Estimates, from a fitted model

Table. ML-estimated volume per atom [Å³].
SrH4I2O8, 12.78
K₂Ag₄N₁₂C₃O₂₄ (P2₁/c), 13.28
La₄GeRu, 29.6
potassium sodium vanadium oxide K₂NaVO₄, 16.27
K₃GdSi₃H₂O₁₀, 14.04
B(OF₃)₂, 13.32
Pr₃SiBr₃, 30.6
Rb₂LiFeC₆N₆, 17.28
AgAlAs₂O₇, 12.26
erbium copper selenide ErCuSe₂, 23.0
tantalum silver fluoride Ta₂AgF₈, 14.84
LaP₃C₃NClO₁₃, 15.84
Na4GeO3F12, 13.45
B₇I₃Pb, 18.89
SiH₂Br₃N (P2₁/c), 22.0
terbium palladium boride TbPd₃B₂, 13.49